Estimated by a model fitted to DFT

We ran ML-estimated DFT-r2SCAN on Nb migration by the interstitial mechanism in CdTe (F-43m) (zinc-blende, charge +5) and found that its migration barrier is 1.64 eV.

When C hopping between interstitial positions in rutile SnO₂ (P4₂/mnm) (q = +2) is calculated with ML-predicted DFT-r2SCAN, the migration barrier is 1.17 eV.

We ran surrogate DFT-r2SCAN on C hopping between interstitial positions in θ-Al₂O₃ (C2/m) (q = +4) and found that its migration barrier is 1.71 eV.

We ran ML-DFT-HSE06 on Pt migration by the interstitial mechanism in Si3N4 (P63/m) (β-phase, charge +2) and found that its migration barrier is 0.72 eV.

When Co hopping between interstitial positions in monoclinic ZrO₂ (P2₁/c) (q = +1) is calculated with surrogate DFT-r2SCAN, the migration barrier is 2.84 eV.

When N hopping between interstitial positions in monoclinic HfO₂ (P2₁/c) (q = -3) is calculated with estimated DFT-r2SCAN, the migration barrier is 2.29 eV.

When S hopping between interstitial positions in tetragonal SnO (P4/nmm) (q = +2) is calculated with estimated DFT-r2SCAN, the migration barrier is 0.86 eV.

When vanadium hopping between interstitial positions in ordered zinc-blende SiGe (F4̄3m) (q = +2) is calculated with ML-predicted DFT-r2SCAN, the migration barrier is 1.45 eV.